A fitted model's guesses for real and hypothetical materials (not simulated directly):

1. hexagonal La10Si12Ag9Pt4 (P63/m): ML-r²SCAN E_form -0.75 eV atom⁻¹
2. tetragonal Mg5PdNi4 (P4/mmm): ML-r²SCAN E_form -0.22 eV atom⁻¹